Approximate values: calculated results with some random noise added.

We consider the interface of In0.25Ga0.75As grown on (001) GaAs, for which the approximate HSE06 valence-band edge of In0.25Ga0.75As above that of GaAs is 0.1 eV.
For reference, the approximate HSE06 binding energy of the complex (energy released on pairing) for Fermi level at the valence band maximum for the Na-N pair (Na_Cu–N_O) in cuprite dicopper oxide is about -0.15 eV.
System: the Ti-Sr pair (Ti_Hf–Sr_Hf) in hafnium zirconate (Pc, no. 7, ordered alloy phase); functional: approximate HSE06; metastable double acceptor level (-/2-) below E_c: 4.6 eV.
Estimated electron barrier height for the interface between iridium(111) and niobium pentoxide (110) (approximate r²SCAN+rVV10 with HSE06 band edges): 1.21 eV.
Our approximate r²SCAN+rVV10 with HSE06 band edges estimate of the hole barrier height for tetragonal Zr3Si(100) on tetragonal BST50(110) [perovskite (100)] (remark: this method failed a lab check: a barrier's change between two metals on one substrate) is 3.42 eV.
This section concerns migration of the F_O–V_O pair in gallia (C2/m, no. 12, β-phase, 3+ charge state) (remark: The guest and the vacancy have formal charges of one sign, so they may repel, and be kept together only by the definition), whose highest transition state energy for dopant hopping in approximate HSE06 is 1.17 eV.
The approximate PBE0 functional places the acceptor level (0/-) above E_v for Si on Hf's site next to Ta on Hf's site in monoclinic HfO2 (P21/c) at 4.74 eV.
We report the approximate HSE06 metastable double donor level (2+/+) below E_c for a P vacancy (V_P) in gallium(III) phosphide (remark: v_P can rearrange into a lower defect) as about 2.3 eV.
Using approximate HSE06, we find that the transition level (4+/2+) below E_c for Si on Al's site next to a vacancy of N in wurtzite AlN (P63mc) (remark: Si_Al–v_N(+4) may not be converged) is 5.31 eV.
Within approximate r2SCAN, the minimum energy found with respect to the nearest pair for charge -2 and defect–defect distance 5.68 Å for Al on Ge's site next to B on Ge's site in diamond-cubic Ge (Fd-3m) comes to 0.3 eV.
Approximate r2SCAN puts the work per unit area to separate the interface without relaxation for a-Al2O3 with a Cu3Ta overlayer (remark: a learned potential made the glass) at 1.46 J/m².
We consider Li on Mg's site next to Na on Mg's site in MgO (Fm-3m), for which the approximate HSE06 binding energy of the complex (energy released on pairing) for Fermi level in the middle of the gap is -0.57 eV.
Modelling migration of the Ti_Au–V_Au pair in gold with approximate r2SCAN, one finds that the E_a for diffusion is 1.8 eV.
For a system consisting of the O-H pair (O_i–H_i) in beta-trisilicon tetranitride (remark: the host may rearrange around O_i(-2)), the approximate r2SCAN binding energy of the complex (energy released on pairing) for (H_i-O_i)[3-] from H_i[-] + O_i[2-] is -0.6 eV.
The approximate r2SCAN result for the transition level (2+/0) above E_v of N on O's site next to interstitial H in beta-Ga2O3 (C2/m) is -0.08 eV.
Here the energy at the substitutional site in the sixth Si atomic layer relative to the main interface site for Si0.5Ge0.5 on (111) Si with Sn substitution for either Ge or Si at the interface (areal density 1.95 × 10¹⁴ cm⁻²) (remark: the alloy is an ordered stand-in) is given by approximate r2SCAN as about 0.06 eV.
In the approximate HSE06 description of the Mg-Li pair (Mg_Ga–Li_Ga) in gallium(III) nitride (remark: the host may rearrange around Li_Ga–Mg_Ga(0)), the binding energy of the complex (energy released on pairing) for neutral defects is about 0.5 eV.
